Estimated by a model fitted to DFT

We ran ML-predicted r2SCAN meta-GGA on Zn diffusing interstitially in diamond-cubic C (charge state +2) and found that its migration barrier is 1.23 eV. When the (V$_\text{Hf}$–Mg$_\text{Zr}$) defect complex in ordered Hf$_{0.5}$Zr$_{0.5}$O$_{2}$ (space group Pc) (chemically ordered alloy) is calculated with ML-predicted HSE06 hybrid DFT (remark: shallow levels aren't counted), the (2-/-) thermodynamic transition level above the valence band edge is 1.57 eV. When the (Ti$_\text{Zr}$–Be$_\text{Zr}$) defect complex in monoclinic ZrO$_{2}$ (space group P2$_{1}$/c) is calculated with surrogate HSE06 hybrid DFT, the E$_{b}$ for neutral pair from neutral constituents (energy cost of separating the pair) is 0.42 eV. We ran ML-HSE06 hybrid DFT on N on Si's site next to S on C's site in 4H-SiC (space group P63mc) (remark: shallow levels aren't counted) and found that its acceptor ionization energy (-/0) is 2.89 eV. We ran ML-predicted HSE06 hybrid DFT on the (Y$_\text{Al}$–Fe$_\text{Al}$) defect complex in AlN (remark: shallow levels aren't counted) and found that its acceptor ionization energy (-/0) is 3.32 eV. When the (Fe$_\text{i}$–La$_\text{Hf}$) defect complex in monoclinic HfO$_{2}$ is calculated with ML-estimated HSE06 hybrid DFT, the E$_{b}$ for (La$_\text{Hf}$–Fe$_\text{i}$)′ formed from La$_\text{Hf}$′ + Fe$_\text{i}^{×}$ (energy cost of separating the pair) is 0.3 eV. When the (H$_\text{i}$–Cd$_\text{Ga}$) defect complex in β-Ga$_{2}$O$_{3}$ (space group C2/m) is calculated with surrogate HSE06 hybrid DFT (remark: shallow levels aren't counted), the (0/+) thermodynamic transition level above the valence band edge is 0.57 eV. We ran estimated HSE06 hybrid DFT on Be on Al's site next to N on O's site in alpha-Al2O3 (space group R-3c) and found that its E$_{b}$ for Fermi level at the valence band maximum (energy cost of separating the pair) is 2.01 eV. We ran surrogate r2SCAN meta-GGA on Hf diffusing interstitially in bixbyite In$_{2}$O$_{3}$ (charge state +2) and found that its migration barrier is 1.91 eV. We ran ML-predicted HSE06 hybrid DFT on Br on O's site next to C on Si's site in α-quartz SiO2 (space group P3221) and found that its E$_{b}$ for (Br$_\text{O}$–C$_\text{Si}$)$^{•}$ formed from Br$_\text{O}^{•}$ + C$_\text{Si}^{×}$ (energy cost of separating the pair) is 1.42 eV. We ran ML-estimated HSE06 hybrid DFT on the (Si$_\text{i}$–Sc$_\text{Si}$) defect complex in Si and found that its E$_{b}$ for neutral pair from neutral constituents (energy cost of separating the pair) is 1.92 eV. When the (H$_\text{i}$–Be$_\text{W}$) defect complex in 2H-WSe$_{2}$ is calculated with ML-HSE06 hybrid DFT (remark: shallow levels aren't counted), the acceptor ionization energy (-/0) is 0.12 eV. When the (Sn$_\text{Ga}$–Cl$_\text{As}$) defect complex in GaAs is calculated with surrogate HSE06 hybrid DFT (remark: shallow levels aren't counted), the (-/+) thermodynamic transition level above the valence band edge is 1.3 eV. We ran estimated HSE06 hybrid DFT on the (Zn$_\text{i}$–Ni$_\text{i}$) defect complex in ZnO (remark: shallow levels aren't counted) and found that its (3+/4+) thermodynamic transition level below the conduction band edge is 2.32 eV.